Formula & Space group & System & Functional & Surface energy γ [J/m^2] \\
\hline
La2AgGaS5 & Cmc21 & (011) surface & ML-r²SCAN & 0.57 \\